Estimates from a network trained on simulations for possibly hypothetical materials (not simulated directly):

Calculations on Al3CoAs2 (P-4m2) with ML-DFT-r2SCAN yield a single-crystal elastic constant C11 of 172 GPa.
With ML-DFT-r2SCAN, we obtain for ScGeO3 (P-31m) a single-crystal elastic constant C11 of 247 GPa.
Calculations on Pt5Pd2Mn (I4/mmm) with ML-DFT-r2SCAN yield a single-crystal elastic constant C11 of 296 GPa.
With ML-DFT-r2SCAN, we obtain for MgPdCuPt (F-43m) a single-crystal elastic constant C11 of 190 GPa.
Calculations on Sc7Ba8Sb7 (C222) with ML-r²SCAN+rVV10 yield a single-crystal elastic constant C11 of 68 GPa.
Calculations on RhGaCoO4 (P4_122) with ML-r²SCAN+U yield a single-crystal elastic constant C11 of 299 GPa.
With ML-DFT-r2SCAN, we obtain for SrY2Sn6 (Immm) a single-crystal elastic constant C11 of 83 GPa.
Calculations on CaY3In7Ga2Co (P4/mmm) with ML-DFT-r2SCAN yield a single-crystal elastic constant C11 of 115 GPa.
Calculations on AuPdLa3 (P4/mmm) with ML-DFT-r2SCAN yield a single-crystal elastic constant C11 of 74 GPa.
With ML-DFT-r2SCAN, we obtain for Ta4Pb5O15 (I4_1/a) a single-crystal elastic constant C11 of 211 GPa.
Calculations on Ba2Sc4Sb (I-42d) with ML-r²SCAN+rVV10 yield a single-crystal elastic constant C11 of 57 GPa.
With ML-DFT-r2SCAN, we obtain for Pt4RuSnAg2Y2 (P4/mmm) a single-crystal elastic constant C11 of 219 GPa.
Calculations on ErLiNa2P2O8 (P-1) with ML-DFT-r2SCAN yield a single-crystal elastic constant C11 of 133 GPa.
With ML-DFT-r2SCAN, we obtain for GaMgFrF6 (Imma) a single-crystal elastic constant C11 of 126 GPa.
With ML-DFT-r2SCAN, we obtain for Fe2MoC4 (Immm) a single-crystal elastic constant C11 of 468 GPa.
With ML-DFT-r2SCAN, we obtain for HfZrRhCu (Amm2) a single-crystal elastic constant C11 of 191 GPa.